Output of a DFT surrogate for materials that may not exist (not first-principles results).

When IrSe$_8$I$_5$ in #2 is calculated with ML-r²SCAN+rVV10 shifted to the HSE06 gap, the birefringence at 589 nm is 1.03.
When Ge$_3$(SbO$_4$)H$_3$ in #146 is calculated with ML-r²SCAN shifted to the HSE06 gap, the birefringence at 589 nm is 0.057.
When Sr$_3$Ge$_4$P$_6$ in #11 is calculated with ML-r²SCAN+rVV10 shifted to the HSE06 gap, the birefringence at 589 nm is 0.30.
We ran ML-r²SCAN+rVV10 shifted to the HSE06 gap on Ge$_4$H$_{16}$C$_{10}$O$_5$ in #15 and found that its birefringence at 589 nm is 0.076.
When In$_3$Ga$_2$F$_9$ in #167 is calculated with ML-r²SCAN shifted to the HSE06 gap, the birefringence at 589 nm is 0.027.
We ran ML-r²SCAN shifted to the HSE06 gap on SrBe3Sn5P2O19 in Cmce and found that its birefringence at 589 nm is 0.0250.
When LiFe(SbO$_4$)(OH) in #2 is calculated with ML-r²SCAN+U shifted to the HSE06 gap, the birefringence at 589 nm is 0.066.
We ran ML-r²SCAN+rVV10 shifted to the HSE06 gap on Cs$_2$SiSe$_4$ in #12 and found that its birefringence at 589 nm is 0.31.
When K$_2$YScTe$_4$ in #10 is calculated with ML-r²SCAN+rVV10 shifted to the HSE06 gap, the birefringence at 589 nm is 0.45.
We ran ML-r²SCAN+rVV10 shifted to the HSE06 gap on Ag$_2$ReBr$_2$F$_4$ in #12 and found that its birefringence at 589 nm is 0.212.
We ran ML-r²SCAN+U shifted to the HSE06 gap on Ba2CrFeO6 in Cm and found that its birefringence at 589 nm is 0.31.
We ran ML-r²SCAN+U shifted to the HSE06 gap on Mo$_2$O$_2$(BO$_4$)(B$_2$O$_7$) in #2 and found that its birefringence at 589 nm is 0.180.
We ran ML-r²SCAN shifted to the HSE06 gap on K$_2$NbO$_2$F$_3$ in #62 and found that its birefringence at 589 nm is 0.167.
When Rb$_2$GaHF$_4$ in #123 is calculated with ML-r²SCAN shifted to the HSE06 gap, the birefringence at 589 nm is 0.027.
We ran ML-r²SCAN shifted to the HSE06 gap on KBaMnUO$_6$ in #129 and found that its birefringence at 589 nm is 0.086.
When P$_{12}$O$_{25}$ in #11 is calculated with ML-r²SCAN+rVV10 shifted to the HSE06 gap, the birefringence at 589 nm is 0.040.
When Ca$_6$PuHfRe$_4$N$_{16}$ in #2 is calculated with ML-r²SCAN shifted to the HSE06 gap, the birefringence at 589 nm is 0.27.
When KMgGaF6 in P42nm is calculated with ML-r²SCAN shifted to the HSE06 gap, the birefringence at 589 nm is 0.0077.
When Na$_5$OBrN$_2$ in #71 is calculated with ML-r²SCAN+rVV10 shifted to the HSE06 gap, the birefringence at 589 nm is 0.249.
When LiMgSbTe$_3$ in #11 is calculated with ML-r²SCAN+rVV10 shifted to the HSE06 gap, the birefringence at 589 nm is 1.22.
When Ge11H10O2 in P21 is calculated with ML-r²SCAN+rVV10 shifted to the HSE06 gap, the birefringence at 589 nm is 0.26.
We ran ML-r²SCAN+rVV10 shifted to the HSE06 gap on C$_6$H$_8$P$_2$O$_6$ in #2 and found that its birefringence at 589 nm is 0.194.
When Fe$_2$(TeO$_4$)$_3$ in #167 is calculated with ML-r²SCAN+U shifted to the HSE06 gap, the birefringence at 589 nm is 0.0231.
When C$_{12}$H$_{18}$BClN$_3$As in #2 is calculated with ML-r²SCAN+rVV10 shifted to the HSE06 gap, the birefringence at 589 nm is 0.26.